Surrogate-model predictions

[ML-predicted HSE06] monoclinic HfO2 (space group P21/c), Br at a site normally held by O directly beside a vacancy on the Hf sublattice: binding energy (positive if they attract) (between neutral defects) = 6.84 eV